Rough figures, taken from calculations and perturbed at random

Ga2O3 (C2/m), F migration by the interstitial mechanism, β-phase, charge -1 by approximate DFT-r2SCAN → [0 1 0] migration barrier 0.12 eV
zinc-blende AlAs, B diffusing interstitially, charge state -1 by approximate DFT-r2SCAN → migration energy (E$_m$) for three-dimensional transport 0.58 eV
β-Si$_3$N$_4$, Ti diffusing interstitially, charge state +2, unpaired electrons: 2 by approximate DFT-r2SCAN → [0 0 1] migration barrier 1.01 eV
ordered ferroelectric Hf$_{0.5}$Zr$_{0.5}$O$_2$, P diffusing interstitially, charge state +5 by approximate DFT-r2SCAN (remark: r2SCAN's barrier changed by -0.33 eV from the smaller supercell to the larger, so it may not be converged in the cell's size) → [1 0 0] migration barrier 1.53 eV